{"formula": "SrMg3Sb4Pd19", "sg": "P-6m2", "xc": "ML-DFT (r2SCAN)", "predicted band gap with spin-orbit coupling [eV]": 0.0}
{"formula": "Au2Ge", "sg": "Pbcn", "xc": "ML-DFT (r2SCAN)", "predicted band gap with spin-orbit coupling [eV]": 0.0}
{"formula": "Ba3Mg2PtO6", "sg": "C2/m", "xc": "ML-DFT (r2SCAN)", "predicted band gap with spin-orbit coupling [eV]": 1.8}
{"formula": "HfThTi3AsO10", "sg": "P42nm", "xc": "ML-hybrid DFT (HSE06)", "predicted band gap with spin-orbit coupling [eV]": 2.5}